Properties predicted by machine learning for materials that may not exist

[ML-r2SCAN meta-GGA] LaMg2Pt2 (space group I4/mmm): B/G ratio = 3.99
[ML-r2SCAN meta-GGA] palladium platinum gold germanide Pd3PtAu3Ge (space group R3, rhombohedral): B/G ratio = 6.18